Estimates for ideal, clean interfaces

estimated r2SCAN+rVV10 predicts that a gallium fluoride (01-12) [R-3c]/4H silicon carbide (0001)A junction has an interfacial work of separation of 2.42 J/m^2.
estimated r2SCAN+rVV10 gives Pm-3n Nb3Pt(111) on P63mc AlN(0001)A (remark: this method failed a lab check: work of separation) an interfacial work of separation of 3.7 J/m^2.
estimated r2SCAN+rVV10 gives a pentatitanium trisilicide (10-10) [P6_3/mcm]/Ti9Se2 (010) [Pbam] junction an interfacial work of separation of 3.21 J/m^2.
estimated r2SCAN+rVV10 gives P42/mnm RuO2(101) on Pmc21 InGaN2(100) [wurtzite (11-20)] (remark: this method failed a lab check: work of separation) an interfacial work of separation of 1.81 J/m^2.
estimated r2SCAN+rVV10 gives a niobium (100) [Im-3m]/potassium tetrachloroplatinate (001) [P4/mmm] junction (remark: this method failed a lab check: work of separation) an interfacial work of separation of 2.15 J/m^2.
estimated r2SCAN+rVV10 predicts that zirconium carbide (001) covered by lead (001) (remark: this method has passed no lab check, and failed one on pairs that react) has an interfacial work of separation of 1.02 J/m^2.
estimated r2SCAN+rVV10 gives a beryllium oxide (0001)B [P6_3mc]/indium antimonide (111)A [F-43m] junction an interfacial work of separation of 0.74 J/m^2.
estimated r2SCAN+rVV10 gives P21/c MoO2(10-1) on P63/mmc La(0001) an interfacial work of separation of 3.02 J/m^2.
estimated r2SCAN+rVV10 gives R-3m RbTbS2(10-11) on P42/mnm SnO2(100) an interfacial work of separation of 0.53 J/m^2.
estimated r2SCAN+rVV10 predicts that a potassium (110) [Im-3m]/cobalt sulfarsenide (010) [Pca2_1] junction (remark: this method failed a lab check: work of separation) has an interfacial work of separation of 0.98 J/m^2.
estimated r2SCAN+rVV10 predicts that Cmcm CrB(021) on Pnma Ca2Ge(100) (remark: this method failed a lab check: work of separation) has an interfacial work of separation of 2.16 J/m^2.
estimated r2SCAN+rVV10 gives a Pt2Ge3 (100) [Pnma]/magnesium silicon arsenide (100) [I-42d] junction (remark: this method failed a lab check: work of separation) an interfacial work of separation of 2.07 J/m^2.